Approximate values from a learned model for possibly hypothetical materials:

formula & space group & method & stiffness coefficient c$_{13}$ [GPa] \\
\hline
LaSiSbO$_6$ & P312 & ML-r2SCAN+U and HSE06 & 101 \\
Ga$_3$Ta$_5$ & I4/mcm & ML-DFT-r2SCAN & 110 \\
AgPt & C2/m & ML-DFT-r2SCAN & 127 \\
RhCrAs$_2$ & Pmn2$_1$ & ML-DFT-r2SCAN & 90 \\
MgZr3TiIn4Ga3 & Pm & ML-DFT-r2SCAN & 53 \\
BiK & P2$_1$2$_1$2$_1$ & ML-r2SCAN+rVV10 & 8 \\
C$_8$H$_{20}$Cl$_4$N$_2$Np & P2$_1$/c & ML-r2SCAN+rVV10 & 10 \\
Ti4Rh3 & I4/mmm & ML-DFT-r2SCAN & 154 \\
CaP & P-62m & ML-r2SCAN+rVV10 & 30 \\
LiMnInTe3 & Cm & ML-r2SCAN+rVV10 & 23 \\
NbTiSe$_4$ & P2/m & ML-r2SCAN+rVV10 & 16 \\
LaCa$_4$S$_2$I$_3$F$_4$ & Cmce & ML-r2SCAN+rVV10 & 26 \\
Co$_7$P$_6$S$_{24}$ & P$\bar{1}$ & ML-r2SCAN+U & 17 \\
NbFe$_3$Ba$_3$Ge$_2$O$_{14}$ & P321 & ML-r2SCAN+U & 66 \\
PbAgO4 & P21/c & ML-r2SCAN+U & 71 \\
Hf$_2$Al$_3$Te$_{20}$Pd$_5$ & I4mm & ML-DFT-r2SCAN & 32 \\
CrSi$_2$O$_6$ & C2/c & ML-r2SCAN+U+rVV10 & 58 \\
LaZnAs & P4/nmm & ML-DFT-r2SCAN & 43 \\
Ir$_3$Rh$_2$Co$_2$ & C2/m & ML-DFT-r2SCAN & 175 \\
Ti2RhPdGa2 & P-6m2 & ML-DFT-r2SCAN & 94 \\
K2CaV4O12 & P4/nbm & ML-DFT-r2SCAN & 27 \\
Mg$_2$LiF$_5$ & Cmcm & ML-DFT-r2SCAN & 54 \\
PtBi$_2$Se & Cmcm & ML-DFT-r2SCAN & 58 \\
MgPt2Si3 & I4/mmm & ML-DFT-r2SCAN & 108 \\
ScBeC3 & Cmmm & ML-DFT-r2SCAN & 48 \\
MoTiS$_5$O$_2$F$_{17}$ & P3$_1$21 & ML-r2SCAN+rVV10 & 8 \\
CrGa10Fe2Au4 & P-1 & ML-DFT-r2SCAN & 64 \\
Rh$_4$Sc$_3$P$_4$ & Immm & ML-DFT-r2SCAN & 121 \\
Co$_3$Te$_4$O$_{10}$Cl$_2$ & C2/m & ML-r2SCAN+U & 29 \\
AuSrGe$_2$ & Cmcm & ML-DFT-r2SCAN & 51 \\
Ca$_2$Rb$_3$SbO$_6$ & C2/m & ML-DFT-r2SCAN & 37 \\
Ir$_2$CoMo & Cmcm & ML-DFT-r2SCAN & 188 \\